tetragonal BaSr₂LaCo (P4/mmm) by ML-r²SCAN → reflectance at a wavelength of 450 nm 52.7 %
monoclinic SnSi₂S₆ (C2/c) by ML-r2SCAN+rVV10 → spin-orbit-corrected formation energy per atom -0.62 eV per atom
tetragonal CeTiFe₃P₄Rh (I4̄m2) by ML-r²SCAN → reflectance at a wavelength of 550 nm 50.1 %
orthorhombic CdSO₃ (cadmium sulfite) (Pnma) by ML-r²SCAN → universal anisotropic index 0.38